{"compound": "Sm4Sc6B9", "space_group": "#164", "method": "ML-r2SCAN", "modulus of rigidity (G) [GPa]": 51}